Predictions of a model fitted to DFT for materials that may not exist.

compound & theory & interfacial energy per unit area (γ_int) [J m-2] \\
\hline
Pd2Si/diamond (100) metal-semiconductor junction & ML-DFT-r2SCAN & 4.61 \\
CoSi on SiGe(001) & ML-DFT-r2SCAN & 1.68 \\
ScGa2/ZnS (110) metal-semiconductor junction & ML-DFT-r2SCAN & -0.09 \\
PtGe on O-terminated diamond(110) & ML-DFT-r2SCAN & 1.44 \\
Co2Si/Si (100) metal-semiconductor junction, with B segregation & ML-DFT-r2SCAN & 0.84 \\
Ta2Si on BeTe(110) & ML-DFT-r2SCAN & 1.62 \\
V5Si3/α-Ga2O3 (11-20) metal-semiconductor junction & ML-DFT-r2SCAN & -0.37 \\
Be on ZnSe(001) & ML-DFT-r2SCAN & 1.58 \\
Ta2C/AlP (001) metal-semiconductor junction & ML-DFT-r2SCAN & 1.21 \\
Nb/ZnSe (001) metal-semiconductor junction & ML-DFT-r2SCAN & 0.27 \\
YPt2/GaAs (100) metal-semiconductor junction & ML-DFT-r2SCAN & 0.34 \\
Zr2Pd/CdSe (000-1) metal-semiconductor junction & ML-DFT-r2SCAN & -0.53 \\
La3Sn7/AlGaN2 (000-1) metal-semiconductor junction & ML-DFT-r2SCAN & 1.18 \\
Ta2Ni on Cd2SeTe(001) & ML-DFT-r2SCAN & 0.70 \\
Hf3Ge2/N-terminated diamond (111) metal-semiconductor junction & ML-DFT-r2SCAN & 4.35 \\
Lu3Si5 on 6H-SiC(0001) & ML-DFT-r2SCAN & 1.26 \\
VPd2/AlN (0001) metal-semiconductor junction & ML-DFT-r2SCAN & 2.06 \\
VRh3/3C-SiC (110) metal-semiconductor junction & ML-DFT-r2SCAN & 1.67 \\
PdAs2/InGaAs2 (001) metal-semiconductor junction & ML-DFT-r2SCAN & 0.91 \\
ZrGa on AlGaAs2(110) & ML-DFT-r2SCAN & 0.37 \\
CoSi/GaN (10-10) metal-semiconductor junction & ML-DFT-r2SCAN & 2.07 \\
CrSi on Si(111), with segregated Mg & ML-DFT-r2SCAN & 1.12 \\
YZn on diamond(111) & ML-DFT-r2SCAN & 2.39 \\
V2C on Ga2AsP(110) & ML-DFT-r2SCAN & 1.45 \\
TaIr/diamond (110) metal-semiconductor junction & ML-DFT-r2SCAN & 4.11 \\
CoAl/CdZnTe2 (001) metal-semiconductor junction & ML-DFT-r2SCAN & 1.31 \\
HfB2 on GaN(0001) & ML-DFT-r2SCAN & -0.03 \\
CaPb3/Si (100) metal-semiconductor junction & ML-DFT-r2SCAN & 0.61 \\
NbIr on Si(001), with segregated Sr & ML-DFT-r2SCAN & 0.20 \\
ErSi/InAlAs2 (001) metal-semiconductor junction & ML-DFT-r2SCAN & -0.24 \\
Sc3RuC4/InAs (110) metal-semiconductor junction & ML-DFT-r2SCAN & -0.19 \\
PdCu3/GaSb (110) metal-semiconductor junction & ML-DFT-r2SCAN & 0.42 \\